All values below are estimates from a machine-learned model of what the named method would give, not calculations or measurements. Some random noise has been added.

The surrogate r2SCAN+rVV10 result for the relaxed work of separation of the Fe(110)-on-La-ended X1 oxyorthosilicate-type La2SiO5(010) interface carrying 6.5 O atoms per square nanometre (remark: this method failed a lab check: a work of adhesion's change between two substrates) is 0.94 J/m².
The surrogate r2SCAN+rVV10 functional places the interfacial work of separation for Pd(111)/Al-ended LiAlO2(101) (γ-LiAlO2 structure) with 0.15 ML of S between film and substrate (remark: this method failed a lab check: a work of adhesion's change between two substrates) at about 0.97 J/m².
Next is the Nb3Ge/Si(111) heterointerface hosting an interstitial Hf atom (remark: an idealized interface), where surrogate r2SCAN puts the solute segregation energy (energy with the dopant at its preferred interface site less that with it in the semiconductor) at -3.54 eV.
This section concerns S on the Ge sublattice at the Ge(110) face beneath a layer of Ti5Si3 (Mn5Si3 type) (remark: an idealized interface), whose segregation energy (dopant energy at the best interface site minus that inside the semiconductor) in surrogate r2SCAN is -3.23 eV.
Property: best-site segregation energy; system: interstitial W placed at the Y-on-SiGe(001) interface (remark: an idealized interface); surrogate r2SCAN value: -3.5 eV.
For an extra Zr atom between lattice sites placed at the HfRh3-on-Si(111) interface (remark: an idealized interface), the solute segregation energy (energy with the dopant at its preferred interface site less that with it in the semiconductor) at the surrogate r2SCAN level of theory is -2.95 eV.
For reference, the surrogate HSE06 binding energy (cost of moving the two defects far apart, all species neutral) for the Y_Ge substitutional defect as a nearest neighbour of Ag at an interstitial site in SiGe is about 2.79 eV.
Q: What is the surrogate r2SCAN interface segregation energy (referenced to the dopant inside the semiconductor, negative if the best interface site attracts it) for the Mo/SiGe(001) heterointerface hosting Sb at a site normally held by Si (remark: an idealized interface)? A: -1.0 eV.
[surrogate HSE06] The pair binding energy (neutral charge states, negative if unbound) for the V_Zn defect in the first coordination shell of N substituting for Te in ZnTe (F-43m) is about -0.22 eV.
[surrogate r2SCAN+rVV10] The relaxed work of separation for Ag(111) on β-YF3-type YF3(001) with an amount of Si equivalent to 0.67 ML trapped beneath the film (remark: this method failed a lab check: a work of adhesion's change between two substrates) is 0.5 J/m2.
For a layer of Cr(110) on a substrate of Fe2P-type Pd2Si(10-11) with 7.0 Cl atoms per square nanometre sandwiched between them (remark: this method has passed no lab check, and failed one on pairs that react), the relaxed work of separation (cost per unit area of detaching the film, with the impurity on the more favourable face) expected from surrogate r2SCAN+rVV10 is 0.3 J/m2.
For a system consisting of the Al_Si substitutional defect in the interfacial region of Er/SiGe(001) (remark: an idealized interface), the surrogate r2SCAN interfacial dopant segregation energy is about -0.66 eV.
The surrogate r2SCAN+rVV10 number for the work of separation (relaxed, with the impurity staying on whichever surface gives the lower energy) of the W(110)/CrB-type NbB(010) boundary decorated with H at a coverage of 0.83 ML (remark: this method has passed no lab check, and failed one on pairs that react) is 4.0 J/m2.
Next is F at an interstitial site bound to a vacancy whose nearest neighbours include three N in Ge (Fd-3m), where surrogate HSE06 puts the capture energy (drop in energy on adding one neutral interstitial to the neutral cluster) at 2.4 eV.
System: a single Li atom replacing Si adjacent to a vacant Si site in SiGe (F-43m); functional: surrogate HSE06; neutral-pair binding energy: 1.6 eV.
Result for the In(101)-on-TiSi(210) (FeB structure) interface carrying 1.27 ML of H (remark: this method has passed no lab check, and failed one on pairs that react), surrogate r2SCAN+rVV10 level, relaxed film-substrate work of separation: 0.66 J/m2.
